According to ML-r2SCAN+U, BaMgRu₂O₈ (barium magnesium ruthenium oxide) (space group No. 147) has an average linear thermal expansivity at room temperature of 15.4 10⁻⁶/K.